Ca2SiIrO6 in #14; ML-r2SCAN meta-GGA; elastic shear modulus: 97 GPa
InAlSb2 in P-4m2, interstitial H, in the growth that favours it most; ML-r2SCAN+rVV10 with HSE06 band edges (remark: further charges may be stable); defect formation energy E^f for a mid-gap Fermi level: 1.73 eV
amorphous Ga0.5Hf0.5O1.5N0.17 on GaN; ML-r2SCAN with hybrid band edges (remark: a learned potential made the glass; this method failed a lab check); conduction band discontinuity (Ga0.5Hf0.5O1.5N0.17 relative to GaN): 1.26 eV
Na3Cr3Sn2GeO12 in #31; ML-r2SCAN+rVV10; predicted electronic band gap: 2.25 eV
LiGaGe2Si5As2 in #11; ML-r2SCAN+rVV10; CBM effective mass: 0.32 m_0
a-Si-Ta-O-N (cation ratio Si:Ta = 69:31, N/(N+O) = 0.27); an ML model of a learned potential; density (d): 4.16 g cm⁻³
KPt2 in P6/mmm, (10-13) surface; ML-RPBE; OH adsorption energy (RPBE): -0.17 eV
CaYTeSF9 in #29; ML-r2SCAN+rVV10; predicted electronic band gap: 3.60 eV